Machine-learning estimates, not calculations

Crystal & Symmetry & System & Theory & Remark & Result \\
\hline
cubic GaAs & - & Hf-on-Ga substitution in the first coordination shell of Ti occupying one Ga site & ML-HSE06 & shallow levels aren't counted & energy of the +2/+1 transition below the conduction band bottom 0.96 eV \\
3C-SiC & - & complex of Te in place of one Si atom and a C atom at an interstitial site & ML-HSE06 & shallow levels aren't counted & E_C − ε(+1/0) 1.48 eV \\
bixbyite Y2O3 & - & Na at a site normally held by Y in the first coordination shell of La occupying one Y site & ML-estimated HSE06 & shallow levels aren't counted & transition level below conduction band (+1/0) 5.14 eV \\
monoclinic ZrO2 & - & nearest-neighbor pair of an extra, interstitial Be atom and Ti at a Zr site & estimated HSE06 & shallow levels aren't counted & ε(+1/0) measured down from the conduction band edge 0.75 eV \\
monoclinic HfO2 & P21/c & Ag on Hf's site next to Sc on Hf's site & ML-estimated HSE06 & shallow levels aren't counted & depth of the -3/-4 level below the CBM 3.35 eV \\
α-Al2O3 & - & complex of the O interstitial and B on the Al sublattice at nearest-neighbour separation & surrogate HSE06 & shallow levels aren't counted & +2/+1 level below the conduction band minimum 7.41 eV \\
wurtzite AlN & P63mc & Sn-on-Al substitution directly beside one Ti atom in place of a host Al atom & ML-predicted HSE06 & shallow levels aren't counted & charge transition level (-1/-2) below the conduction band minimum 0.18 eV \\
HfZrO4 & Pc & complex of a Sc_Hf substitution and a V_Zr vacancy, an ordered alloy & ML-estimated HSE06 & shallow levels aren't counted & ε(-3/-5) measured down from the conduction band edge 3.41 eV \\
zinc-blende ZnTe & - & Sn on Zn's site next to Ti on Zn's site & surrogate HSE06 & shallow levels aren't counted & transition level below conduction band (+3/+2) 2.02 eV \\
rutile GeO2 & - & Si occupying one Ge site and an interstitial Fe atom side by side & ML-HSE06 & shallow levels aren't counted & E_C − ε(+2/+1) 1.67 eV \\
β-Ga2O3 & - & substitutional Ti on the Ga sublattice paired with a Cl_i interstitial & surrogate HSE06 & shallow levels aren't counted & CBM-referenced depth of ε(+2/+1) 1.9 eV \\
zinc-blende SiGe & F-43m & Sn on Ge's site next to interstitial Cu, an ordered alloy & estimated HSE06 & shallow levels aren't counted & ε(+1/-1) measured down from the conduction band edge 0.1 eV \\
β-Si3N4 & - & Nb at a site normally held by Si immediately neighbouring the N vacancy & estimated HSE06 & shallow levels aren't counted & +1/0 level below the conduction band minimum 4.19 eV \\
cubic Sc2O3 & - & Mn_i interstitial beside Sb at a Sc site & ML-predicted HSE06 & shallow levels aren't counted & +4/+3 thermodynamic level below the CBM 3.62 eV \\
zinc-blende ZnSe & - & one Cl atom in place of a host Se atom with the Hf-on-Zn substitution as its nearest neighbour & ML-predicted HSE06 & shallow levels aren't counted & +3/+2 transition level relative to the CBM (downward) 1.02 eV \\
hexagonal La2O3 & - & Sb on La's site next to Zn on La's site & ML-HSE06 & shallow levels aren't counted & depth of the +1/-1 level below the CBM 2.24 eV \\